ML estimates for real and hypothetical materials (not first-principles results):

Crystal; Space group; Functional; Remark; Result
amorphous Al65Y22Hf13 oxide; -; ML-r²SCAN+rVV10; a learned potential made the glass; mean cation coordination number 5.20
orthorhombic intermetallic Sr2Bi3; No. 71; ML-r²SCAN+rVV10; -; CIELAB lightness L* 76.6
P4/nmm Ba2OTe(001) on Fm-3m CaS(100); -; ML-r²SCAN+rVV10; -; shortest nearest-neighbour distance across the interface 3.24 Å
monoclinic ordered BeAl1.5Ga1.5F11; No. 14; ML-r2SCAN meta-GGA; -; cohesion energy 4.90 eV atom⁻¹